Approximate values from a learned model (not calculations).

Crystal & Theory & Unrelaxed work of separation [J/m²] \\
\hline
1L-HfSe2/ZrSiS interface & ML-r²SCAN+rVV10 & 0.27 \\
1L-α-In2Se3 (tetrahedral In down)/Ta2Se interface & ML-r²SCAN+rVV10 & 0.31 \\